Crystal; Space group; System; Theory; DFT-RPBE OH adsorption energy [eV]
Ta₄GeSiC₂ (101̄3); P6̄m2; -; ML-RPBE; -1.48
tantalum monocarbide (TaC); Fm3̄m; (100) facet; ML-RPBE; -0.72